Rough figures, taken from calculations and perturbed at random

[approximate HSE06] monoclinic HfO2 [P21/c], N on O's site next to Ti on Hf's site: transition level below conduction band (-1/-2) = 1.36 eV